* Ag(111) on a rhombohedral MoB2-type MoB2(01−12) substrate: ML-r2SCAN+rVV10 (remark: this method failed a lab check) reversible work per unit area to separate the interface into two free surfaces 2.41 J m-2